ML-r2SCAN+D4 gives Y6SbS4(021) surface (space group Cmcm) a surface energy per unit area of 1.03 J m-2.